Machine-learning estimates, not calculations

With surrogate HSE06, we obtain for Lu on Hf's site next to interstitial O in monoclinic HfO2 [P21/c] a complex binding energy (Lu_Hf⁰ + Oᵢ²⁺ → (Lu_Hf–Oᵢ)²⁺, positive means attraction) of 0.68 eV.
With ML-HSE06, we obtain for the N_Si–Al_Si center in 4H-carborundum [P6₃mc] (remark: shallow levels aren't counted) a (0/1-) CTL above the VBM of 2.4 eV.